A fitted model's guesses for possibly hypothetical materials:

We ran ML-HSE06 on the barium magnesium nitride BaMg₉N₈ in P4₂/mnm and found that its predicted band gap is 1.58 eV.
When the sodium aluminum silver fluoride Na₄Al₃Ag₂F₁₅ in Pnnm is calculated with ML-r²SCAN, the shear modulus μ is 25.6 GPa.
We ran ML-r²SCAN on BaLaBi2S6 in P21/c and found that its incompressibility is 48.7 GPa.
We ran ML-r²SCAN on a dilute Zn solute in W in Im-3m and found that its heat of solution with respect to the pure elemental solute is 1.23 eV.
When a dilute Ba dopant in platinum (Pt) in P6/mmm is calculated with ML-r²SCAN, the heat of solution with respect to the pure elemental solute is 0.65 eV.
When AlAs0.875Sb0.125/GaSb on InAs0.8125P0.1875(001) is calculated with ML-HSE06 with spin–orbit coupling (remark: this method failed a lab check), the VBO (AlAs₀.₈₇₅Sb₀.₁₂₅ − GaSb) is -0.81 eV.
We ran ML-r2SCAN+rVV10 on NiPSe in P2₁3 and found that its predicted band gap is 0.00 eV.
We ran ML-HSE06 with spin–orbit coupling on the junction between In₀.₄₃₇₅Ga₀.₅₆₂₅As₀.₀₆₂₅P₀.₉₃₇₅ and AlₓGa₁₋ₓAs (x = 0.3125) (substrate: GaAs(001)) (remark: this method failed a lab check) and found that its VBO (In₀.₄₃₇₅Ga₀.₅₆₂₅As₀.₀₆₂₅P₀.₉₃₇₅ − Al₀.₃₁₂₅Ga₀.₆₈₇₅As) is -0.25 eV.
We ran an ML model of a dielectric-dependent hybrid with spin–orbit coupling on KTa0.75Nb0.25O3/PbTiO3 on PrScO3(001) (remark: this method failed a lab check) and found that its VBO (KTa₀.₇₅Nb₀.₂₅O₃ − PbTiO₃) is -1.03 eV.
We ran ML-r²SCAN on TiP2Al in I-4m2 and found that its incompressibility is 119 GPa.
We ran ML-r²SCAN on an AuIn₂ contact to AlP(110) and found that its interface energy is 1.04 J/m².
We ran ML-r2SCAN with HSE06 band edges on a Pd₅In₃ contact to c-BN(110) (remark: this method failed a lab check) and found that its Schottky barrier to the conduction band is 2.40 eV.